Machine-learning estimates, not calculations

film of hexagonal WN (10-10) on hexagonal perovskite Ba5Nb4O15 (0001) by surrogate r2SCAN+rVV10 (remark: this method failed a lab check: work of separation) -> work per unit area to separate the interface into two free surfaces 0.65 J m⁻²
film of trigonal Co2AlSi2 (0001) on rhombohedral Ni3C (11-23) by surrogate r2SCAN+rVV10 -> work per unit area to separate the interface into two free surfaces 3.74 J m⁻²
film of cubic LaH2 (110) on cubic TiIr3 (110) by surrogate r2SCAN+rVV10 -> work per unit area to separate the interface into two free surfaces 3.73 J m⁻²
film of cubic Co2MnSi (110) on trigonal GeO2 (10-10) by surrogate r2SCAN+rVV10 (remark: this method failed a lab check: work of separation) -> work per unit area to separate the interface into two free surfaces 2.22 J m⁻²
R-3m CuInO2(11-20) on Pm-3m CsPbBr3(100) by surrogate r2SCAN+rVV10 -> work per unit area to separate the interface into two free surfaces 0.8 J m⁻²
film of orthorhombic AuSn4 (010) on rutile RuO2 (100) by surrogate r2SCAN+rVV10 -> work per unit area to separate the interface into two free surfaces 1.25 J m⁻²
film of tetragonal WSi2 (110) on orthorhombic YCuS2 (001) by surrogate r2SCAN+rVV10 (remark: this method failed a lab check: work of separation) -> work per unit area to separate the interface into two free surfaces 0.84 J m⁻²
film of tetragonal YSi2 (103) on tetragonal Ta2B (211) by surrogate r2SCAN+rVV10 -> work per unit area to separate the interface into two free surfaces 3.46 J m⁻²
film of cubic TiC (100) on cubic ScS (100) by surrogate r2SCAN+rVV10 -> work per unit area to separate the interface into two free surfaces 1.31 J m⁻²
film of cubic RuAl (100) on Pu2C3-type Y2C3 (100) by surrogate r2SCAN+rVV10 -> work per unit area to separate the interface into two free surfaces 3.86 J m⁻²
Pm-3m Sr3SnO(100) on Pbam Pb3O4(100) by surrogate r2SCAN+rVV10 (remark: this method failed a lab check: work of separation) -> work per unit area to separate the interface into two free surfaces 2.84 J m⁻²
film of cubic NaF (100) on chalcopyrite MgGeAs2 (110) by surrogate r2SCAN+rVV10 -> work per unit area to separate the interface into two free surfaces 0.29 J m⁻²
film of cubic AcH2 (110) on cubic Ir (100) by surrogate r2SCAN+rVV10 -> work per unit area to separate the interface into two free surfaces 2.55 J m⁻²
Pca21 ZrO2(100) on R-3 SbI3(10-11) by surrogate r2SCAN+rVV10 -> work per unit area to separate the interface into two free surfaces 0.54 J m⁻²
P4/mmm PdHg(101) on Ccce AuSn4(110) by surrogate r2SCAN+rVV10 -> work per unit area to separate the interface into two free surfaces 1.52 J m⁻²
Pm-3m ScRh3(100) on Pnma SrNbO3(101) by surrogate r2SCAN+rVV10 -> work per unit area to separate the interface into two free surfaces 3.44 J m⁻²